Predictions of a model fitted to DFT for possibly hypothetical materials (not simulated directly)

At the ML-r2SCAN+rVV10 level, the zinc fluoride (100) (rutile structure)–rhenium(0001) interface (remark: this method failed a lab check) shows a work of separation of 0.98 J/m2.

At the ML-r2SCAN+rVV10 level, the zirconium silicate (101) (zircon structure)–titanium aluminide (101) interface (remark: this method failed a lab check) shows a work of separation of 1.59 J/m2.